crystal  theory  energy per unit area to separate the interface into unrelaxed slabs [J/m²]
HfTe<sub>2</sub> contact to 1L-SnSe<sub>2</sub>  ML-r2SCAN+rVV10  0.22
CuZn(110) contact to 1L-SnS<sub>2</sub>  ML-r2SCAN+rVV10  4.73
CoSi<sub>2</sub>(110) contact to 1L-SnSe<sub>2</sub>  ML-r2SCAN+rVV10  3.51
Ir(111) contact to 1L-HfSe<sub>2</sub>  ML-r2SCAN+rVV10  1.15
Ti<sub>2</sub>CCl<sub>2</sub> contact to 1L-HfSe<sub>2</sub>  ML-r2SCAN+rVV10  0.24
NbC(100) contact to 1L-MoS<sub>2</sub>  ML-r2SCAN+rVV10  0.73
Ti<sub>2</sub>CCl<sub>2</sub> contact to 1L-SnSe<sub>2</sub>  ML-r2SCAN+rVV10  0.23
monolayer arsenene on TiSe2  ML-r2SCAN+rVV10  0.27
In(001) contact to 1L-WSi<sub>2</sub>N<sub>4</sub>  ML-r2SCAN+rVV10  0.31
VN(100) contact to 1L-WS<sub>2</sub>  ML-r2SCAN+rVV10  0.57
monolayer SnS on AuAl2(111)  ML-r2SCAN+rVV10  1.16
CoSi<sub>2</sub>(111) contact to 1L-HfS<sub>2</sub>  ML-r2SCAN+rVV10  0.40
Mg(10-10) contact to 1L-WSSe (Se side down)  ML-r2SCAN+rVV10  0.43
monolayer GeS on CoSi2(111)  ML-r2SCAN+rVV10  1.18
Ag(111) contact to 1L-WS<sub>2</sub>  ML-r2SCAN+rVV10  0.63
Td-MoTe<sub>2</sub> contact to 1L-InSe  ML-r2SCAN+rVV10  0.23